ML estimates for known or invented materials (not calculations).

Hf (P6₃/mmc, hexagonal), Y in dilute solid solution; ML-r2SCAN; dissolution energy from the elemental solute: 0.64 eV
Bi-II, In in dilute solid solution; ML-r2SCAN+rVV10; dissolution energy from the elemental solute: 0.19 eV